Values estimated by a neural network for materials that may not exist

When Si0.125Ge0.875/Al0.1875Ga0.8125As on Si0.75Ge0.25(001) is calculated with ML-HSE06 + spin-orbit coupling (remark: this method failed a lab check), the ΔE_c (Al0.1875Ga0.8125As relative to Si0.125Ge0.875) is 0.06 eV.
When Ba2TaRu3O15 (P63/mmc) is calculated with ML-r2SCAN meta-GGA, the G is 24.7 GPa.